Rough figures, taken from calculations and perturbed at random

Q: What does approximate hybrid DFT (HSE06) give for the aluminum-scandium pair (Al_Zr–Sc_Hf) in ZrHfO4 (Pc) (ordered alloy) (remark: Al_Zr–Sc_Hf(+2) can rearrange into a lower defect; the host may rearrange around Al_Zr–Sc_Hf(+2); the host may rearrange around Al_Zr–Sc_Hf(0); Al_Zr–Sc_Hf can rearrange into a lower defect)?
A: The ε(+2/0) − Ev is 0.39 eV.

Q: What does approximate hybrid DFT (HSE06) give for the titanium-oxygen pair (Ti_Hf–O_i) in HfO2 (Pca21)?
A: The ε(0/-2) − Ev is 2.87 eV.

Task: estimate the approximate hybrid DFT (HSE06) result for P on Si's site next to interstitial H in alpha-quartz SiO2 (P3221) (remark: P_Si–H_i(+2) is lower with its parts further apart).
Answer: ε(+2/0) − Ev 3.9 eV

Task: estimate the approximate hybrid DFT (HSE06) result for B on N's site next to Mg on B's site in h-BN (P63/mmc).
Answer: ε(+2/+1) − Ev 2.11 eV

Q: What does approximate hybrid DFT (HSE06) give for the nitrogen-titanium pair (N_O–Ti_Zr) in monoclinic ZrO2 (P21/c) (remark: N_O–Ti_Zr(+5) may not be converged)?
A: The ε(+5/+4) − Ev is 0.82 eV.

Task: estimate the approximate hybrid DFT (HSE06) result for Sc on Al's site next to interstitial N in wurtzite AlN (P63mc).
Answer: ε(+1/0) − Ev 1.7 eV

Task: estimate the approximate hybrid DFT (HSE06) result for the silicon-vacancy pair (Si_Al–V_O) in theta-Al2O3 (remark: Si_Al–v_O(-4) can rearrange into a lower defect; some electrons of Si_Al–v_O(-4) may be the host's own; Si_Al–v_O(-4) may not be converged).
Answer: ε(-1/-4) − Ev 6 eV

Q: What does approximate hybrid DFT (HSE06) give for an arsenic-vacancy complex (As_Si–V_Si) in c-Si?
A: The acceptor ionization energy (0/-1) is 0.56 eV.